Surrogate-model predictions

Q: What does surrogate r2SCAN+rVV10 give for the SiSe2 (010)/K2UO4 (001) interface?
A: The work of separation W_sep is 0.2 J/m2.

Q: What does surrogate r2SCAN+rVV10 give for the LuMg (100)/BaSnF6 (01-12) interface (remark: this method failed a lab check: work of separation)?
A: The work of separation W_sep is 3.94 J/m2.

Task: estimate the surrogate r2SCAN+rVV10 result for the ZrRu (111)/NbSe2 (0001) interface.
Answer: work of separation W_sep 2.53 J/m2

Q: What does surrogate r2SCAN+rVV10 give for Pm-3m NiAl(110) on Pm-3m LaSn3(100)?
A: The work of separation W_sep is 1.93 J/m2.

Task: estimate the surrogate r2SCAN+rVV10 result for Fm-3m KF(100) on P21/c Ca3WO6(10-1).
Answer: work of separation W_sep 0.68 J/m2

Q: What does surrogate r2SCAN+rVV10 give for the ZrSi2 (001)/InSbS3 (001) interface (remark: this method failed a lab check: work of separation)?
A: The work of separation W_sep is 0.9 J/m2.

Q: What does surrogate r2SCAN+rVV10 give for the BaNb2O6 (001)/hexagonal ZnS (10-10) interface?
A: The work of separation W_sep is 0.68 J/m2.

Task: estimate the surrogate r2SCAN+rVV10 result for the Nb5Si3 (110)/TiRu (110) interface.
Answer: work of separation W_sep 4.16 J/m2

Task: estimate the surrogate r2SCAN+rVV10 result for Pnma IrSi(101) on Cmce Ga(001).
Answer: work of separation W_sep 2.12 J/m2

Q: What does surrogate r2SCAN+rVV10 give for the PdGa (111)/Bi (0001) interface?
A: The work of separation W_sep is 1.29 J/m2.

Q: What does surrogate r2SCAN+rVV10 give for the PdCu3 (110)/Th (100) interface?
A: The work of separation W_sep is 3.78 J/m2.

Task: estimate the surrogate r2SCAN+rVV10 result for the TiAl (110)/Ti2O (01-11) interface.
Answer: work of separation W_sep 3.16 J/m2

Task: estimate the surrogate r2SCAN+rVV10 result for the RbTmS2 (10-14)/CaI2 (0001) interface.
Answer: work of separation W_sep 0.23 J/m2

Task: estimate the surrogate r2SCAN+rVV10 result for the PtTe (0001)/Pt2Ge3 (001) interface.
Answer: work of separation W_sep 0.93 J/m2

Task: estimate the surrogate r2SCAN+rVV10 result for the Ni3Si (100)/CrB4 (101) interface.
Answer: work of separation W_sep 4.71 J/m2

Q: What does surrogate r2SCAN+rVV10 give for the CuGaS2 (110)/cubic C (100) interface?
A: The work of separation W_sep is 3.32 J/m2.

Task: estimate the surrogate r2SCAN+rVV10 result for the BeSe (110)/CdTe (110) interface.
Answer: work of separation W_sep 0.23 J/m2

Q: What does surrogate r2SCAN+rVV10 give for the WC (10-10)/NbFeSb (100) interface (remark: this method failed a lab check: work of separation)?
A: The work of separation W_sep is 3.88 J/m2.

Q: What does surrogate r2SCAN+rVV10 give for the HfSi2 (010)/TmN (100) interface (remark: this method failed a lab check: work of separation)?
A: The work of separation W_sep is 2.32 J/m2.

Task: estimate the surrogate r2SCAN+rVV10 result for the Sb2Te (0001)/hexagonal Si3N4 (0001) interface (remark: this method failed a lab check: work of separation).
Answer: work of separation W_sep 1.28 J/m2

Task: estimate the surrogate r2SCAN+rVV10 result for Pm-3m CoGa(110) on Fm-3m GeTe(110) (remark: this method failed a lab check: work of separation).
Answer: work of separation W_sep 1.86 J/m2

Q: What does surrogate r2SCAN+rVV10 give for P63/mmc Ta4AlC3(0001) on P63mc CdSe(10-10) (remark: this method failed a lab check: work of separation)?
A: The work of separation W_sep is 1.9 J/m2.

Q: What does surrogate r2SCAN+rVV10 give for the Mo3Si (100)/BaS3 (001) interface (remark: this method failed a lab check: work of separation)?
A: The work of separation W_sep is 3.13 J/m2.

Task: estimate the surrogate r2SCAN+rVV10 result for the ZnAl2Te4 (100)/AgBr (100) interface.
Answer: work of separation W_sep 0.31 J/m2

Q: What does surrogate r2SCAN+rVV10 give for the TiB2 (0001)/AlB2-type YSi2 (10-11) interface?
A: The work of separation W_sep is 3.8 J/m2.

Q: What does surrogate r2SCAN+rVV10 give for the InNbO4 (010)/LiO (0001) interface?
A: The work of separation W_sep is 1.08 J/m2.

Q: What does surrogate r2SCAN+rVV10 give for Mo (110)/CaTiO3 (100) (remark: this method failed a lab check: a work of adhesion's change between two substrates)?
A: The work of separation W_sep is 1.96 J/m2.

Task: estimate the surrogate r2SCAN+rVV10 result for P63/mmc Mg(10-10) on P4/mmm TiAlN2(001) [rock salt (100)].
Answer: work of separation W_sep 1.27 J/m2

Task: estimate the surrogate r2SCAN+rVV10 result for the PrMg2 (111)/CoSi (100) interface.
Answer: work of separation W_sep 2.93 J/m2

Q: What does surrogate r2SCAN+rVV10 give for the InBi (001)/NiTe2 (0001) interface?
A: The work of separation W_sep is 0.41 J/m2.

Task: estimate the surrogate r2SCAN+rVV10 result for the Sb2S3 (100)/TlCl (110) interface.
Answer: work of separation W_sep 0.33 J/m2

Task: estimate the surrogate r2SCAN+rVV10 result for the IrO2 (110)/Ca2SnO4 (101) interface (remark: this method failed a lab check: work of separation).
Answer: work of separation W_sep 1.47 J/m2